Surrogate-model predictions

ML-HSE06 run on wurtzite GaN, substitutional calcium on the gallium sublattice next to a N_i interstitial finished: binding energy (positive if they attract) (Ca_Ga(-1) + N_i(0) → Ca_Ga–N_i(-1)) = 0.42 eV